Machine-learning estimates, not calculations

polar orthorhombic HfO2, B on Hf's site next to In on Hf's site by ML-predicted HSE06 (remark: shallow levels aren't counted) => transition level below conduction band (-3/-4) 0.5 eV